Task: estimate the ML-DFT (r2SCAN) result for GeKNO (space group #29).
Answer: hole Fröhlich coupling constant 5.9